A fitted model's guesses (not simulated directly)

ML-HSE06 hybrid DFT predicts that an As(O) center in layered perovskite BaIn2La2O7 (remark: further charges may be stable) has a transition level above valence band (0/-1) of 2.21 eV.

ML-r2SCAN meta-GGA gives Be3Li5NaS3Se3 (P31m, No. 157) (remark: without LO-TO splitting) a highest zone-center phonon of 606 cm-1.

ML-r²SCAN+U+rVV10 predicts that Cl7Cu2K3 (P1, No. 1) (remark: without LO-TO splitting) has a highest zone-center phonon of 317 cm-1.

ML-r²SCAN and r²SCAN+rVV10 gives BaMnSe4Sr2 (Cmcm, No. 63) a static dielectric constant of 11.0.

ML-r2SCAN meta-GGA gives the (10-10) surface of Cu9B2Rh4 (P-3c1) a surface energy of 1.80 J/m2.

ML-r2SCAN meta-GGA predicts that amorphous Ga39Sr32Al29 oxide (remark: a learned potential made the glass) has a predicted gap with tail states of 3.55 eV.

ML-r2SCAN meta-GGA gives BaMg2PtIn (I4mm) a predicted band gap of 0.00 eV.

ML-HSE06 hybrid DFT gives a N(i) center in CCa2N4Zn2 (R-3m, No. 166) (remark: further charges may be stable) a transition level above valence band (+1/0) of 0.61 eV.

ML-r²SCAN+rVV10 gives P4/mmm MnPt(001) on P63/mmc Mg(0001) (remark: this method failed a lab check) a work of separation of 3.45 J/m².

ML-r²SCAN+D3 predicts that S63Se30Sb7 glass (remark: a learned potential made the glass) has a formation energy of 0.05 eV/atom.

ML-HSE06 with spin–orbit coupling gives In0.25Al0.75Sb/InAs on InP(001) (remark: this method failed a lab check) an electron barrier from the first layer into the second of -1.01 eV.

ML-r2SCAN meta-GGA gives O8Pd3Rb5 (P-62m, No. 189) a mean linear thermal expansion at 300 K of 17.4 ppm/K.

ML-r²SCAN+rVV10 with HSE06 band edges gives the NaNO3(10-14)/PbSe(111) heterojunction a valence offset (film less substrate) of -4.15 eV.

ML-r2SCAN meta-GGA predicts that Lu3Ti on amorphous HfSiO4 with 4.5 O/nm² between them (remark: a learned potential made the glass) has a unrelaxed work of separation of 3.08 J/m².

ML-r²SCAN+rVV10 predicts that MgO-doped SrO glass (9 mol% MgO) (remark: a learned potential made the glass) has a formation energy of -2.84 eV/atom.

ML-r2SCAN meta-GGA predicts that AgCr4GaTe8 (R3m, No. 160) has a formation energy of -0.42 eV/atom.